Machine-learning estimates, not calculations

compound  functional  remark  work of separation [J/m2]
I4/mmm In(101) on Fddd TiGe2(010)  ML-estimated r²SCAN+rVV10  -  1.39
hexagonal GaN(10-10)/CaUO₄(01-12) junction  ML-estimated r²SCAN+rVV10  -  1.11
Ti-terminated Ti₂AlN(0001)/Au(111) interface  ML-estimated r²SCAN+rVV10  this method has passed no lab check, and failed one on pairs that react  4.59
OsO₂(101)/Sr(001) interface  ML-estimated r²SCAN+rVV10  this method has passed no lab check, and failed one on pairs that react  2.24
Ni(111) on SiO2(100) (rutile structure)  ML-estimated r²SCAN+rVV10  this method failed a lab check: a work of adhesion's change between two substrates  0.59
Al(001) on Ca-ended CaTiO3(010) (orthorhombic perovskite structure)  ML-estimated r²SCAN+rVV10  this method failed a lab check: a work of adhesion's change between two substrates  1.07
P213 RhSi(110) on P63/mmc Ti(0001)  ML-estimated r²SCAN+rVV10  -  4.23
Hf₂Si(211)/Pd(100) junction  ML-estimated r²SCAN+rVV10  -  5.21
B-terminated AlB₂(0001)/Be(0001) interface  ML-estimated r²SCAN+rVV10  this method has passed no lab check, and failed one on pairs that react  3.04
CdSnP₂(100)/Ba₃In₂O₆(001) junction  ML-estimated r²SCAN+rVV10  -  0.81
NbP(103)/WSe₂(0001) junction  ML-estimated r²SCAN+rVV10  this method failed a lab check: work of separation  0.39
P213 CoSi(110) on I4/mcm Ta5Si3(101)  ML-estimated r²SCAN+rVV10  -  3.88
Ni₃S₂(01-12)/SrTl(110) junction  ML-estimated r²SCAN+rVV10  -  2.2
WB(112)/Al(100) junction  ML-estimated r²SCAN+rVV10  -  3.07
Pm-3m TiRu(111) on P4/nmm TaMoN(001)  ML-estimated r²SCAN+rVV10  -  2.75
Bi(01-12)/Ti₂GaC(0001) junction  ML-estimated r²SCAN+rVV10  -  3.07